| crystal | space group | theory | RI (long-wavelength limit) |
|---|---|---|---|
| DyCN₂F | Cmcm, #63 | ML-r2SCAN+rVV10 shifted to the HSE06 gap | 2.01 |